ML estimates for known or invented materials (not first-principles results)

With ML-r2SCAN with HSE06's shift, we obtain for a-In41Sb21Te38 (at.%) (remark: a learned potential made the glass; this method failed a lab check) an estimated optical band gap (Tauc) of 0.33 eV.

With ML-r2SCAN with HSE06's shift, we obtain for a-Ge68Si4Se28 (at.%) (remark: a learned potential made the glass; this method failed a lab check) an estimated optical band gap (Tauc) of 0.53 eV.

Calculations on amorphous Ge67In13Se20 with ML-r2SCAN with HSE06's shift (remark: a learned potential made the glass; this method failed a lab check) yield an estimated optical band gap (Tauc) of 0.37 eV.

Calculations on amorphous Ag25La20Si18S37 with ML-r2SCAN with HSE06's shift (remark: a learned potential made the glass; this method failed a lab check) yield an estimated optical band gap (Tauc) of 1.94 eV.

Calculations on a-Si26Te37Se37 (at.%) with ML-r2SCAN with HSE06's shift (remark: a learned potential made the glass; this method failed a lab check) yield an estimated optical band gap (Tauc) of 1.32 eV.

With ML-r2SCAN with HSE06's shift, we obtain for a-Al2O3–TiO2–SiO2 (55 mol% Al2O3, 32.6 mol% TiO2, 12.4 mol% SiO2) (remark: a learned potential made the glass; this method failed a lab check) an estimated optical band gap (Tauc) of 4.38 eV.

With ML-r2SCAN with HSE06's shift, we obtain for amorphous Si54Sb13Se33 (remark: a learned potential made the glass; this method failed a lab check) an estimated optical band gap (Tauc) of 1.24 eV.

Calculations on amorphous Mg61Ta16Y15Si8 oxide with ML-r2SCAN with HSE06's shift (remark: a learned potential made the glass; this method failed a lab check) yield an estimated optical band gap (Tauc) of 5.21 eV.